{"formula": "YGa7", "sg": "No. 139", "xc": "ML-r2SCAN", "Drude plasma energy ħΩ_p [eV]": 5.8}